Values estimated by a neural network for materials that may not exist (not first-principles results):

Calculations on the (01$\bar{1}$2) face of alarsite (AlAsO$_4$) (from the bulk band edges) with ML-DFT-HSE06 yield a VBM depth below vacuum of 9.43 eV.